Estimated by a model fitted to DFT

* silicon carbide in P6$_3$mc, Ni$_{i}$ diffusion, 4H, charge state +2: ML-estimated r2SCAN migration barrier 2.18 eV